1. O$_{6}$Pb$_{2}$TcZr [P2$_{1}$/c, monoclinic], (0 0 1) face, from the bulk band edges: ML-DFT-r2SCAN E$_{vac}$ − E$_{VBM}$ 4.1 eV
2. F$_{6}$Fr$_{2}$Nb [P-3m1, trigonal], (0001) face, from the bulk band edges: ML-DFT-r2SCAN E$_{vac}$ − E$_{VBM}$ 2.8 eV
3. Zn3(PO4)2 [P21/c], (102) surface, from the bulk band edges: ML-DFT-r2SCAN E$_{vac}$ − E$_{VBM}$ 7.9 eV
4. Ba2SrTeO6 [Fm-3m], (110) surface, from the bulk band edges: ML-DFT-HSE06 E$_{vac}$ − E$_{VBM}$ 6.5 eV
5. Mo$_{3}$O$_{15}$SiSn$_{2}$ [Ibam, orthorhombic], (0 1 0) face, from the bulk band edges: ML-DFT-HSE06 E$_{vac}$ − E$_{VBM}$ 10.1 eV
6. MgCO3 [R-3c], (10-17) surface, from the bulk band edges: ML-DFT-r2SCAN E$_{vac}$ − E$_{VBM}$ 7.7 eV
7. As$_{2}$FeS$_{9}$TiY$_{2}$ [Amm2, orthorhombic], (1 0 0) face, from the bulk band edges: ML-DFT-HSE06 E$_{vac}$ − E$_{VBM}$ 6.0 eV
8. AlIn$_{3}$P$_{4}$ [I-42m, tetragonal], (1 0 3) face, from the bulk band edges: ML-DFT-HSE06 E$_{vac}$ − E$_{VBM}$ 5.7 eV
9. Ba3MoN4 [Pmn21], (010) surface, from the bulk band edges: ML-DFT-r2SCAN E$_{vac}$ − E$_{VBM}$ 2.2 eV
10. Bi$_{2}$S$_{4}$Sn [R-3m, rhombohedral], (0001) face, from the bulk band edges: ML-DFT-HSE06 E$_{vac}$ − E$_{VBM}$ 6.2 eV
11. Li4BiRhO6 [C2], (001) surface, from the bulk band edges: ML-DFT-r2SCAN E$_{vac}$ − E$_{VBM}$ 4.4 eV
12. Mg$_{2}$Rb$_{2}$Te$_{3}$ [Pnma, orthorhombic], (3 0 1) face, from the bulk band edges: ML-r²SCAN+rVV10 E$_{vac}$ − E$_{VBM}$ 4.5 eV
13. CaO$_{3}$Sr$_{2}$ [Immm, orthorhombic], (0 1 0) face, from the bulk band edges: ML-DFT-HSE06 E$_{vac}$ − E$_{VBM}$ 4.6 eV
14. yttrium sulfide (Y$_{2}$S$_{3}$) [Fddd, orthorhombic], (0 1 0) face, from the bulk band edges: ML-DFT-HSE06 E$_{vac}$ − E$_{VBM}$ 6.1 eV
15. Rh2SiO5 [Fddd], (011) surface, from the bulk band edges: ML-DFT-HSE06 E$_{vac}$ − E$_{VBM}$ 7.0 eV
16. Hg$_{2}$MgTe$_{3}$ [Imm2, orthorhombic], (0 1 0) face, from the bulk band edges: ML-DFT-HSE06 E$_{vac}$ − E$_{VBM}$ 5.7 eV
17. DyNbO$_{6}$Sr$_{2}$ [Fm-3m, cubic], (1 1 0) face, from the bulk band edges: ML-DFT-r2SCAN (remark: 4f levels left out) E$_{vac}$ − E$_{VBM}$ 5.9 eV
18. As$_{2}$Ca$_{3}$P [P-62m, hexagonal], (11-20) face, from the bulk band edges: ML-r²SCAN+rVV10 E$_{vac}$ − E$_{VBM}$ 2.3 eV
19. CoSnTeO6 [P-31c], (10-10) surface, from the bulk band edges: ML-DFT-HSE06 E$_{vac}$ − E$_{VBM}$ 8.0 eV
20. MnOSe$_{6}$Y$_{4}$ [Pmn2$_{1}$, orthorhombic], (0 1 0) face, from the bulk band edges: ML-DFT-HSE06 E$_{vac}$ − E$_{VBM}$ 6.2 eV
21. C$_{3}$Mg$_{4}$O$_{10}$ [I4$_{1}$/amd, tetragonal], (1 0 0) face, from the bulk band edges: ML-DFT-r2SCAN E$_{vac}$ − E$_{VBM}$ 7.2 eV
22. Rb2NaAl6F21 [C2], (20-1) surface, from the bulk band edges: ML-DFT-HSE06 E$_{vac}$ − E$_{VBM}$ 11.2 eV
23. Cd$_{2}$SeTe [I-42d, tetragonal], (1 0 1) face, from the bulk band edges: ML-DFT-HSE06 E$_{vac}$ − E$_{VBM}$ 6.1 eV
24. Zn2ScAlSe5 (zinc scandium aluminum selenide) [R3m, rhombohedral], (11-20) face, from the bulk band edges: ML-DFT-HSE06 E$_{vac}$ − E$_{VBM}$ 5.8 eV
25. strontium phosphide (Sr$_{3}$P$_{2}$) [Ia-3, cubic], (1 1 1) face, from the bulk band edges: ML-DFT-HSE06 E$_{vac}$ − E$_{VBM}$ 3.2 eV
26. Lu$_{2}$MgTe$_{4}$ [Pnma, orthorhombic], (1 0 0) face, from the bulk band edges: ML-DFT-HSE06 E$_{vac}$ − E$_{VBM}$ 5.9 eV
27. GeS$_{5}$Sc$_{2}$ [Imm2, orthorhombic], (1 3 2) face, from the bulk band edges: ML-DFT-r2SCAN E$_{vac}$ − E$_{VBM}$ 6.4 eV
28. Ca$_{3}$O$_{2}$S [Cc, monoclinic], (0 1 0) face, from the bulk band edges: ML-DFT-r2SCAN E$_{vac}$ − E$_{VBM}$ 4.4 eV
29. KInS2 [R-3c], (11-20) surface, from the bulk band edges: ML-DFT-HSE06 E$_{vac}$ − E$_{VBM}$ 5.5 eV
30. Sr2LaVO6 [C2/m], (001) surface, from the bulk band edges: ML-DFT-r2SCAN E$_{vac}$ − E$_{VBM}$ 3.3 eV
31. Cs4P2S6·6H2O [P21/c], (010) surface, from the bulk band edges: ML-DFT-HSE06 E$_{vac}$ − E$_{VBM}$ 5.5 eV
32. FeHfMnN$_{3}$ [P3m1, trigonal], (01-11) face, from the bulk band edges: ML-DFT-r2SCAN E$_{vac}$ − E$_{VBM}$ 3.9 eV